Calculated results with some random noise added

formula & space group & system & theory & remark & result \\
\hline
wurtzite ZnO & - & Al-on-Zn substitution immediately neighbouring the Ag_Zn substitutional defect & approximate HSE06 & - & thermodynamic charge transition level (+1/0) from the valence band 0.71 eV \\
monoclinic ZrO2 & - & C on O's site next to La on Zr's site & approximate HSE06 & - & transition level below conduction band (+3/0) 1.97 eV \\
α-quartz SiO2 & - & Ge_Si-Mg_Si pair & approximate HSE06 & - & binding energy with the Fermi level at the conduction band's bottom -0.63 eV \\
baddeleyite-type HfO2 & - & nearest-neighbor pair of a S_O substitution and a N atom occupying an O site & approximate HSE06 & a level of N_O–S_O may be missing & complex binding energy, N_O(-1) + S_O(+2) → N_O–S_O(+1) 1.71 eV \\
wurtzite AlN & P63mc & Si_Al substitution beside Ga replacing an Al atom & approximate HSE06 & - & complex binding energy, Ga_Al(0) + Si_Al(+1) → Ga_Al–Si_Al(+1) -0.05 eV \\
wurtzite GaN & P63mc & Al on Ga's site next to a vacancy of N & approximate HSE06 & - & charge-conserving binding energy for Al_Ga(0) + v_N(+3) → Al_Ga–v_N(+3) 0.11 eV \\
β-Ga2O3 & - & vacant Ga site beside Ca substituting for Ga & approximate HSE06 & Ca_Ga–v_Ga(-3) may not be converged; Ca_Ga–v_Ga(-4) may not be converged; Ca_Ga–v_Ga can rearrange into a lower defect & E(-3/-4) − E_VBM 3.17 eV \\
α-Al2O3 & R-3c & substitutional Zn on the Al site in the first coordination shell of substitutional Hf on the Al site & approximate HSE06 & - & ε(0/-1) referenced to the valence band edge 7.73 eV \\
Hf0.5Zr0.5O2 in hafnia's polar orthorhombic form, with Hf and Zr in alternate (001) planes & - & yttrium on the hafnium site beside tantalum in place of one hafnium atom & approximate HSE06 & - & (0/-1) level measured from the valence band maximum 4.78 eV \\
InGaZnO4 & P2/m & vacant Zn site beside Hf substituting for In, an ordered alloy & approximate HSE06 & the host may rearrange around Hf_In–v_Zn(+2); a lower state of Hf_In–v_Zn(+2) may be missing; the host may rearrange around Hf_In–v_Zn(+1) & thermodynamic +2/+1 level above the valence band 0.43 eV \\
silicon & - & Zn_Si-Si_i pair & approximate HSE06 & Zn_Si–Si_i(+1) has rearranged away from the named sites; Zn_Si–Si_i(0) has rearranged away from the named sites & location of ε(+1/0) above the valence band edge 1.05 eV \\
zinc-blende CdTe & - & +1 state of interstitially diffusing Na & approximate r2SCAN & - & diffusion barrier (in all three dimensions) 0.85 eV \\
zinc-blende GaAs & F-43m & Cu on Ga's site next to Si on Ga's site & approximate HSE06 & - & energy released by the reaction Cu_Ga(-2) + Si_Ga(+1) → Cu_Ga–Si_Ga(-1) 1.03 eV \\
zinc-blende InP & F-43m & oxygen on the phosphorus site paired with a vacancy on the indium site & approximate HSE06 & O_P–v_In can rearrange into a lower defect; v_In can rearrange into a lower defect & binding energy (positive if they attract) (O_P(+1) + v_In(-3) → O_P–v_In(-2)) 1.9 eV \\
4H-SiC & P63mc & nearest-neighbor pair of S replacing a C atom and O at a C site & approximate HSE06 & - & +1/0 charge-state transition energy above the VBM 2.9 eV \\
Si2N2O & Cmc21 & C migration by the vacancy mechanism, orthorhombic, on N's site, paired with a vacancy of N, charge 0 & approximate r2SCAN & - & activation energy for migration (along [0 0 1]) 4.91 eV \\